ML estimates for known or invented materials:

With ML-HSE, we obtain for Sr3V2Si3O12 in Ia-3d a predicted band gap of 3.1 eV.